# Output of a DFT surrogate for known or invented materials

Within ML-r2SCAN+U+rVV10 shifted to the HSE06 gap, Rb₇Mn₄I₁₂Cl₃ [C2/m, No. 12] is found to have an onset of direct absorption at 1 per μm of 4.39 eV. Within ML-r2SCAN shifted to the HSE06 gap, KPu(SO4)2 [P-1] is found to have an onset of direct absorption at 1 per μm of 4.18 eV.